Estimated by a model fitted to DFT

* cubic BAs, O–B complex (O_As–Bᵢ): estimated HSE06 (remark: shallow levels aren't counted) transition level above valence band (+1/0) 0.27 eV
* Ge, Al–F complex (Al_Ge–F_Ge): ML-HSE06 (remark: shallow levels aren't counted) transition level above valence band (0/-1) 0.69 eV
* rhombohedral perovskite AlLaO₃, Nb–W complex (Nb_La–W_Al): ML-predicted HSE06 (remark: shallow levels aren't counted) transition level above valence band (+4/+3) 2.72 eV
* m-HfO₂, Ta–W complex (Ta_Hf–W_Hf): ML-predicted HSE06 (remark: shallow levels aren't counted) transition level above valence band (0/-1) 4.85 eV
* AlN, Mn–Si complex (Mn_Al–Si_Al): ML-HSE06 (remark: shallow levels aren't counted) transition level above valence band (+3/+2) 0.03 eV
* wurtzite BeO (P6₃mc, #186), N–Co complex (N_O–Coᵢ): ML-estimated HSE06 (remark: shallow levels aren't counted) transition level above valence band (0/-1) 8.28 eV
* corundum (Al₂O₃), I–Sc complex (I_O–Sc_Al): ML-HSE06 (remark: shallow levels aren't counted) transition level above valence band (+2/+1) 0.88 eV
* HfZrO4 (Pc), Cd on Hf's site next to Re on Hf's site, an ordered alloy: surrogate HSE06 (remark: shallow levels aren't counted) transition level above valence band (0/-1) 3.05 eV